Ta3AlV16B6N2 (R32) | ML-DFT (r2SCAN) | current spin polarization: -6 %
Sc4PdAg2Ge (R-3m) | ML-DFT (r2SCAN) | smallest principal Drude plasma energy ħω_p: 3.60 eV
HScSe2 (R-3m) | ML-r²SCAN+rVV10 | splitting of the top two valence bands: 0.047 eV
K2Hg3Ge2S8 (P-1) | ML-r²SCAN + SOC | conduction-band spin-splitting coefficient α: 0.0000 eV Å
B6O13 (I4/mmm) | ML-r²SCAN shifted to the HSE06 gap | Abbe number Vd: 69
CaFe4Bi4P2O17 (P3m1) | ML-r²SCAN+U and HSE06 | index of refraction: 2.23
Fm-3m TiN(100) on P63/mmc InGaO3(0001) | ML-r²SCAN+rVV10 with HSE06 band edges (remark: this method failed a lab check) | Schottky barrier height for holes: 3.70 eV
KLuGeSiP4 (P6322) | ML-r²SCAN+rVV10 | net magnetic moment μ: 0.000 μB/atom